Properties predicted by machine learning for materials that may not exist:

We ran ML-r2SCAN meta-GGA on the neutral point defect Va_{Fe} in sodium iron selenide (Na3FeSe3) (P21/c, #14) (under iron-rich conditions) and found that its formation energy is 2.7 eV.